Values estimated by a neural network for materials that may not exist (not first-principles results):

* Pd4Sr2Ge3P (space group P-4m2): ML-DFT-r2SCAN density of states at the Fermi level 0.443 per eV per atom
* CoCa2AsN (space group P4/mmm): ML-DFT-r2SCAN density of states at the Fermi level 0.305 per eV per atom
* Bi2Ga2Zn (space group P4/mbm): ML-DFT-r2SCAN density of states at the Fermi level 0.420 per eV per atom
* TaBa2As3 (space group Fmmm): ML-r2SCAN+rVV10 density of states at the Fermi level 0.264 per eV per atom
* Mg2MnFe4IrPd2 (space group P-3m1): ML-DFT-r2SCAN density of states at the Fermi level 0.563 per eV per atom
* Ir5HfTi6 (space group Immm): ML-DFT-r2SCAN density of states at the Fermi level 0.599 per eV per atom
* Cu3SrGe2 (space group C2/m): ML-DFT-r2SCAN density of states at the Fermi level 0.377 per eV per atom
* Al22Mo5 (space group Fdd2): ML-DFT-r2SCAN density of states at the Fermi level 0.217 per eV per atom
* Ca3Sr3ZnIn2 (space group P-62m): ML-DFT-r2SCAN density of states at the Fermi level 0.74 per eV per atom
* Sc5Pt2In4 (space group Pbam): ML-DFT-r2SCAN density of states at the Fermi level 0.497 per eV per atom
* GaZn2CuY4 (space group R-3m): ML-DFT-r2SCAN density of states at the Fermi level 0.72 per eV per atom
* Sr6LaSi7Pt8 (space group Pca21): ML-DFT-r2SCAN density of states at the Fermi level 0.374 per eV per atom
* Y2Pd3PtIn2 (space group P3m1): ML-DFT-r2SCAN density of states at the Fermi level 0.573 per eV per atom
* Co2GeP (space group P21/c): ML-DFT-r2SCAN density of states at the Fermi level 0.146 per eV per atom
* Zr3BIr2Ga2Al (space group Amm2): ML-DFT-r2SCAN density of states at the Fermi level 0.361 per eV per atom
* MoTa5 (space group Cmmm): ML-DFT-r2SCAN density of states at the Fermi level 1.09 per eV per atom
* AgZnP (space group Aem2): ML-DFT-r2SCAN density of states at the Fermi level 0.0279 per eV per atom
* Rh3Sn5Nb4Sr (space group I4/mmm): ML-DFT-r2SCAN density of states at the Fermi level 0.532 per eV per atom
* La9Zn3Sr (space group C2/m): ML-DFT-r2SCAN density of states at the Fermi level 0.98 per eV per atom
* Sn4AuBa5 (space group P4/mmm): ML-DFT-r2SCAN density of states at the Fermi level 0.490 per eV per atom
* CuPdScY (space group F-43m): ML-DFT-r2SCAN density of states at the Fermi level 0.691 per eV per atom
* EuGeTe2O8 (space group C2/m): ML-DFT-r2SCAN density of states at the Fermi level 0.213 per eV per atom
* HfRhPdIn (space group F-43m): ML-DFT-r2SCAN density of states at the Fermi level 0.575 per eV per atom
* Pd9Sn5Ge7 (space group P-6): ML-DFT-r2SCAN density of states at the Fermi level 0.323 per eV per atom
* YAuN (space group P4/nmm): ML-DFT-r2SCAN density of states at the Fermi level 0.217 per eV per atom
* GaIn2Ba6 (space group P42/mnm): ML-DFT-r2SCAN density of states at the Fermi level 0.637 per eV per atom
* Zr3Ta10RhW (space group R3m): ML-DFT-r2SCAN density of states at the Fermi level 1.10 per eV per atom
* Mo2Ca2N5 (space group Pmm2): ML-DFT-r2SCAN density of states at the Fermi level 0.244 per eV per atom
* Ga2AgLa8 (space group Immm): ML-DFT-r2SCAN density of states at the Fermi level 1.07 per eV per atom
* CaCu2In (space group F-43m): ML-DFT-r2SCAN density of states at the Fermi level 0.433 per eV per atom
* Mo15Hf2ErC14 (space group P1): ML-DFT-r2SCAN density of states at the Fermi level 0.364 per eV per atom
* Ca6Mg3Ga2Fe2As15 (space group R-3): ML-DFT-r2SCAN density of states at the Fermi level 0.152 per eV per atom